Estimated by a model fitted to DFT

Formula  Symmetry  Case  Method  Result
fluorite CaF2  -  Ga_Ca-O_F complex  surrogate HSE06  charge-conserving binding energy for Ga_Ca(+1) + O_F(-1) → Ga_Ca–O_F(0) 1.7 eV
diamond cubic Si  Fd-3m  interstitial Fe beside a S atom occupying a Si site  ML-predicted HSE06  binding energy (positive if they attract) (S_Si(+1) + Fe_i(+1) → S_Si–Fe_i(+2)) 0.31 eV
β-Si3N4  -  In on Si's site next to interstitial Fe  ML-HSE06  binding energy (attraction positive) for In_Si(-1) + Fe_i(+2) → In_Si–Fe_i(+1) 1.63 eV
wurtzite GaN  -  C replacing a Ga atom next to a F_i interstitial  ML-predicted HSE06  binding energy in the neutral charge state 4.01 eV
beta-Ga2O3  C2/m  extra Na atom between lattice sites in the first coordination shell of a single Ga interstitial  estimated HSE06  binding energy (positive if they attract) (Ga_i(+1) + Na_i(+1) + 2 e⁻ → Ga_i–Na_i(0)) -0.08 eV
HfZrO4  Pc  lithium in place of one hafnium atom paired with a hydrogen atom at an interstitial site, an ordered alloy  ML-predicted HSE06  neutral binding energy 5.09 eV
monoclinic HfO2  P21/c  Sc-on-Hf substitution with interstitial Be as its nearest neighbour  ML-HSE06  binding energy (positive if they attract) (Fermi level at the host's own trapped hole's level) 0.27 eV
m-ZrO2  -  V_Zr-N_i pair  ML-HSE06  complex binding energy, v_Zr(-1) + N_i(+2) → v_Zr–N_i(+1) 4.06 eV
wurtzite AlN  P63mc  interstitial N with the Sr-on-Al substitution as its nearest neighbour  ML-predicted HSE06  energy gain upon Sr_Al(-1) + N_i(-1) → Sr_Al–N_i(-2) -0.14 eV
4H-SiC  P63mc  one Pt atom in place of a host Si atom with a single F atom replacing C as its nearest neighbour  ML-estimated HSE06  fixed-charge binding energy for F_C(+1) + Pt_Si(-1) → F_C–Pt_Si(0) 3.01 eV
zinc-blende GaP  F-43m  Ni at an interstitial site paired with an extra Li atom between lattice sites at nearest-neighbour distance  ML-predicted HSE06  binding energy of the pair in charge state +1 0.16 eV
hexagonal La2O3  -  vacancy left by a missing O atom and the K_La substitutional defect side by side  surrogate HSE06  energy lowering upon pairing, K_La(-2) + v_O(0) → K_La–v_O(-2) 0.07 eV
rutile SnO2  -  Nb_Sn-Nb_Sn pair  surrogate HSE06  binding energy evaluated at mid-gap -0.18 eV
θ-Al2O3  -  Hf on Al's site next to S on O's site  ML-estimated HSE06  reaction energy gain for Hf_Al(0) + S_O(0) → Hf_Al–S_O(0) 0.32 eV
2H-WS2  -  nearest-neighbour pair of a vacant S site and Al substituting for W  surrogate HSE06  association energy for Al_W(-2) + v_S(0) → Al_W–v_S(-2) 0.46 eV
hafnon, HfSiO4  -  complex of magnesium at a hafnium site and nitrogen replacing an oxygen atom  estimated HSE06  energy lowering upon pairing, Mg_Hf(-2) + N_O(-1) → Mg_Hf–N_O(-3) -1.11 eV
crystalline InGaZnO4, with Ga and Zn ordered in rows  -  Hf_In substitutional defect as a nearest neighbour of the Li interstitial  ML-estimated HSE06  binding energy when E_F lies at the conduction band's bottom -0.23 eV
zinc-blende CdTe  -  I on Te's site next to Ti on Cd's site  ML-predicted HSE06  binding energy in the neutral charge state 0.33 eV
zinc-blende GaSb  -  first-neighbour pair formed by the Ta_Ga substitutional defect and Cl substituting for Sb  surrogate HSE06  reaction energy gain for Cl_Sb(0) + Ta_Ga(0) → Cl_Sb–Ta_Ga(0) 0.53 eV
tetragonal GeO2  -  Zn_Ge-H_i complex  ML-predicted HSE06  pair binding energy for a Fermi level at the valence band's top 0.4 eV
litharge-type SnO  -  complex of the Mg_Sn substitutional defect and an interstitial Mn atom at nearest-neighbour separation  ML-HSE06  binding energy of the 0 complex 1.74 eV
germanium  -  Ga-on-Ge substitution as a nearest neighbour of Y substituting for Ge  ML-predicted HSE06  binding energy (positive if they attract) (Fermi level at mid-gap) -0.42 eV
cubic GaAs  -  O on As's site next to O on As's site  surrogate HSE06  charge-conserving binding energy for O_As(-1) + O_As(+1) → O_As–O_As(0) 1.15 eV
α-quartz SiO2  -  As on Si's site next to interstitial Fe  ML-HSE06  association energy for As_Si(+1) + Fe_i(+2) → As_Si–Fe_i(+3) -2.31 eV
bixbyite In2O3  -  W on In's site next to interstitial Ni  surrogate HSE06  binding energy of the pair in charge state +4 -1.38 eV
zinc-blende ZnSe  -  Si_Zn-V_Se pair  ML-predicted HSE06  binding energy (positive if they attract) (Si_Zn(+2) + v_Se(+2) → Si_Zn–v_Se(+4)) -1.58 eV
fluorite CeO2  -  As-on-O substitution and interstitial Fe on neighbouring sites  surrogate HSE06  complex binding energy, As_O(+5) + Fe_i(+2) → As_O–Fe_i(+7) -0.9 eV
cubic BAs  F-43m  Mg on B's site next to Ti on B's site  ML-predicted HSE06  binding energy (positive if they attract) (between neutral defects) 1.53 eV